Values estimated by a neural network for materials that may not exist (not first-principles results):

With ML-DFT (r2SCAN), we obtain for orthorhombic FeIn₆Sn₂ (Amm2) a shear modulus of 16 GPa.
Calculations on orthorhombic Ca₅La₂O₈ (Immm) with ML-DFT (r2SCAN) yield a shear modulus of 57 GPa.
With ML-r2SCAN+rVV10, we obtain for monoclinic ZrTaSe₂ (Cm) a shear modulus of 64 GPa.
Calculations on Sr5Ge5N2 (Imm2) with ML-r2SCAN+rVV10 yield a shear modulus of 32 GPa.
With ML-r2SCAN+rVV10, we obtain for monoclinic Sc₃Al₃Tc₂O₁₆ (C2/m) a shear modulus of 79 GPa.
Calculations on tetragonal Li₂HgSiSe₄ (P-42m) with ML-r2SCAN+rVV10 yield a shear modulus of 15 GPa.
Calculations on tetragonal Nb₅MnIr₂ (P-4m2) with ML-DFT (r2SCAN) yield a shear modulus of 103 GPa.
With ML-DFT (r2SCAN), we obtain for V4AlC2As (P-6m2) a shear modulus of 132 GPa.
With ML-DFT (r2SCAN), we obtain for monoclinic V₂W₂Mo₃ (C2/m) a shear modulus of 114 GPa.
With ML-DFT (r2SCAN), we obtain for rhombohedral La₂Bi₃I₃O₂ (R-3m) a shear modulus of 10 GPa.
Calculations on V3Ge (Pm-3n) with ML-DFT (r2SCAN) yield a shear modulus of 72 GPa.
With ML-DFT (r2SCAN), we obtain for orthorhombic SrAgPdZn₂ (Imm2) a shear modulus of 17 GPa.
Calculations on trigonal Ba₃NiOs₂O₉ (P-3m1) with ML-r2SCAN+U yield a shear modulus of 81 GPa.
Calculations on cubic Mg₆Rh₁₆Ge₇ (Fm-3m) with ML-DFT (r2SCAN) yield a shear modulus of 62 GPa.
With ML-DFT (r2SCAN), we obtain for tetragonal Co₃Tc₂MoAs₂ (I-42d) a shear modulus of 80 GPa.
Calculations on C26H24MnN6O2S2 (P-1) with ML-r2SCAN+rVV10 yield a shear modulus of 6 GPa.
Calculations on cubic carnegieite NaAlSiO₄ with ML-DFT (r2SCAN) yield a shear modulus of 35 GPa.
With ML-r2SCAN+rVV10, we obtain for rhombohedral Ba₂CaCu₄ (R-3m) a shear modulus of 9 GPa.
With ML-DFT (r2SCAN), we obtain for orthorhombic OsYP (Aea2) a shear modulus of 83 GPa.
With ML-DFT (r2SCAN), we obtain for ScMgPdAs (F-43m) a shear modulus of 21 GPa.
With ML-r2SCAN+U, we obtain for tetragonal Ba₂RuWO₆ (I-42m) a shear modulus of 77 GPa.
Calculations on Nb2HgGeTe4 (I-42m) with ML-r2SCAN+rVV10 yield a shear modulus of 31 GPa.
Calculations on monoclinic Mg₂Ni(BF₄)₂F₆ (P2₁) with ML-r2SCAN+rVV10 yield a shear modulus of 27 GPa.
Calculations on Sr3Mn2SO9 (P21/c) with ML-r2SCAN+U yield a shear modulus of 47 GPa.